Estimates for ideal, clean interfaces

ThNiSn(110) on an AgInTe2(110) substrate / surrogate r2SCAN+rVV10 / ideal work of separation (W_sep): 1.7 J m-2
Fm-3m TaC(100) on P63/mmc Re(10-10) / surrogate r2SCAN+rVV10 / ideal work of separation (W_sep): 3.64 J m-2
I4/mcm CoSn2(101) on Cmcm Pd3Te2(021) / surrogate r2SCAN+rVV10 / ideal work of separation (W_sep): 1.92 J m-2
Nb3Ge(111) on a SrV2O6(100) substrate / surrogate r2SCAN+rVV10 (remark: this method failed a lab check: work of separation) / ideal work of separation (W_sep): 1.97 J m-2